Values estimated by a neural network (not simulated directly).

Crystal & Space group & Method & Refractive index at 589 nm \\
\hline
Nd₃Mg₉Ti₃Al₅O₂₇ & No. 230 & ML-r2SCAN shifted to the HSE06 gap & 1.90 \\
PaHTeS & No. 160 & ML-r2SCAN shifted to the HSE06 gap+SOC & 4.23 \\
HfMgPdF₈ & No. 47 & ML-r2SCAN shifted to the HSE06 gap & 1.52 \\
Cu₆AtO₈Cl & No. 225 & ML-r2SCAN shifted to the HSE06 gap & 2.87 \\
TlSbP₂Se₆ & No. 12 & ML-r2SCAN+rVV10 shifted to the HSE06 gap & 3.77 \\
CoSc₅Nb₆O₂₄ & No. 2 & ML-r2SCAN shifted to the HSE06 gap & 2.26 \\
Bi20H12B2Br2 & P21/c & ML-r2SCAN+rVV10 shifted to the HSE06 gap & 4.17 \\
Zr4Zn4Se9S3 & Cmm2 & ML-r2SCAN shifted to the HSE06 gap & 3.35 \\
C₁₆H₁₃IBi₂P & No. 2 & ML-r2SCAN+rVV10 shifted to the HSE06 gap & 2.23 \\
ZnGe₈N₁₀ & No. 148 & ML-r2SCAN shifted to the HSE06 gap & 2.34 \\
TlNa2SnCl8 & P-1 & ML-r2SCAN+rVV10 shifted to the HSE06 gap & 1.92 \\
K₂Pt₃Te₄ & No. 166 & ML-r2SCAN+rVV10 shifted to the HSE06 gap & 4.11 \\
Tb2Ce4Tl6Te9S3 & C2/m & ML-r2SCAN+rVV10 shifted to the HSE06 gap & 3.06 \\
LaCeScPN₅ & No. 69 & ML-r2SCAN shifted to the HSE06 gap & 3.46 \\
FeSb₃(AsO₄)₄ & No. 6 & ML-r2SCAN+U shifted to the HSE06 gap & 2.10 \\
Eu₂Ti₂O₇ & No. 62 & ML-r2SCAN shifted to the HSE06 gap & 2.27 \\
BaAs₂Se₄ & No. 1 & ML-r2SCAN+rVV10 shifted to the HSE06 gap & 3.37 \\
NaRbGeO₂S & No. 12 & ML-r2SCAN shifted to the HSE06 gap & 1.77 \\
La₃SnS₆ & No. 8 & ML-r2SCAN+rVV10 shifted to the HSE06 gap & 2.83 \\
Fr₃Be₂InH₂F₁₂ & No. 1 & ML-r2SCAN shifted to the HSE06 gap & 1.45 \\
Sr₂Bi₂W₃SiO₁₆ & No. 8 & ML-r2SCAN+rVV10 shifted to the HSE06 gap & 2.20 \\
LiMg₂AsI₂ & No. 1 & ML-r2SCAN+rVV10 shifted to the HSE06 gap & 2.21 \\
C₁₁H₁₂N₂O & No. 4 & an ML model of an independent-particle absorption spectrum (r2SCAN, shifted to HSE06's gap) & 1.78 \\
Pt₂ScAsO₆ & No. 146 & ML-r2SCAN+U shifted to the HSE06 gap & 2.99 \\
LaMoAlO₆ & No. 4 & ML-r2SCAN shifted to the HSE06 gap & 2.13 \\
Mg₂Sc₆CdTe₈Se₄ & No. 9 & ML-r2SCAN shifted to the HSE06 gap & 3.51 \\
Sb₃WO₆(BO₃) & No. 173 & ML-r2SCAN shifted to the HSE06 gap & 2.20 \\
Cs(O2)F & P21 & ML-r2SCAN+rVV10 shifted to the HSE06 gap & 1.62 \\
CrO₂Cl₂ & No. 12 & ML-r2SCAN+rVV10 shifted to the HSE06 gap & 2.16 \\
EuSiS3 & P-1 & ML-r2SCAN+rVV10 shifted to the HSE06 gap & 2.35 \\
Sr₆NiFeO₈ & No. 47 & ML-r2SCAN+U shifted to the HSE06 gap & 2.02 \\
Mg₄Cr₃In₂Sb₃S₁₆ & No. 2 & ML-r2SCAN shifted to the HSE06 gap & 3.10 \\